Every entry in this file is a machine-learned estimate of what the listed functional would return, not a calculated or measured result. Some random noise has been added.

Using ML-estimated HSE06, we find that the pair binding energy (neutral charge states, negative if unbound) for the Ni-on-Ti substitution next to a single Ti vacancy in anatase TiO2 is about -0.1 eV.
The ML-estimated HSE06 result for the defect-pair binding energy of silicon with the Cl_Si substitutional defect sitting right next to Sn at a site normally held by Si (remark: all defects neutral) is 0.7 eV.
According to ML-estimated r2SCAN, the relaxed work of separation (cost per unit area of detaching the film, with the impurity on the more favourable face) for the Sn(100)/fluorite-type CoSi2(111) stack with 2.5 F atoms per square nanometre between the layers (remark: not checked against measurements) equals about 0.9 J/m².
If ML-estimated r2SCAN is used for the Sn-on-Si substitution at the interface between TiN and Si(110) (remark: an idealized interface), the resulting energy of segregation (dopant at the optimal interface site minus dopant in the semiconductor) is -0.3 eV.
When the 1NN complex of one C atom in an interstitial position with a single Pt interstitial in SiGe (F-43m) is treated with ML-estimated HSE06, the binding energy (drop in energy from two distant neutral defects to one neutral pair) is 1.0 eV.
Q: What is the ML-estimated r2SCAN dopant segregation energy for a single Mo interstitial at the plane of contact between amorphous SiO2 and SiGe3(001) (remark: an idealized interface; a learned potential made the glass)? A: -1.0 eV.
